Surrogate-model predictions

silicon (Si), Pt<sub>Si</sub>-Cl<sub>i</sub> pair by ML-HSE06 (remark: shallow levels aren't counted) => (-/0) charge transition level below the CBM 0.21 eV
wurtzite AlN (P63mc), Mo on Al's site next to W on Al's site by surrogate HSE06 => pairing energy (E<sub>F</sub> at midgap, > 0 is attractive) 0.02 eV
4H-SiC (P63mc), B on Si's site next to interstitial vanadium (V, which isn't a vacancy) by surrogate HSE06 (remark: shallow levels aren't counted) => (+/2+) charge transition level above the VBM 1.28 eV
La2O3 (P-3m1), Cl migration by the vacancy mechanism, hexagonal, on O's site, paired with a vacancy of O, charge +3 by ML-predicted r2SCAN => migration barrier 1.42 eV